ML-r2SCAN+rVV10 predicts that a R$\bar{3}$m B$_{13}$C$_{2}$(01$\bar{1}$2)/P$\bar{4}$m2 HgCdTe$_{2}$(001) [zincblende (100)] stack has a potential step due to the interface dipole of 0.68 eV.
ML-r2SCAN+rVV10 gives I41/a BaWO4(001) on P212121 Ag2SiO3(001) a potential step due to the interface dipole of -0.33 eV.
ML-r2SCAN+rVV10 predicts that a P6$_{3}$/mmc Sr(0001)/Cmcm CaSO$_{4}$(010) stack has a potential step due to the interface dipole of 0.99 eV.
ML-r2SCAN+rVV10 predicts that an I4/mmm Ba$_{4}$As$_{2}$O(001)/6H SiC(0001)B stack has a potential step due to the interface dipole of -2.06 eV.
ML-r2SCAN+rVV10 gives a P4/mmm CuAu(001)/P2/c ScTaO$_{4}$(010) stack a potential step due to the interface dipole of 0.87 eV.
ML-r2SCAN+rVV10 gives a P6$_{4}$22 TaSi$_{2}$(0001)/P$\bar{4}$m2 AlGaAs$_{2}$(112) [zincblende (110)] stack a potential step due to the interface dipole of -0.42 eV.
ML-r2SCAN+rVV10 gives a Fm$\bar{3}$m Pt(100)/Fm$\bar{3}$m SrCl$_{2}$(110) stack a potential step due to the interface dipole of 1.90 eV.
ML-r2SCAN+rVV10 predicts that a Fm$\bar{3}$m LuS(100)/Pa$\bar{3}$ PtP$_{2}$(100) stack has a potential step due to the interface dipole of -3.04 eV.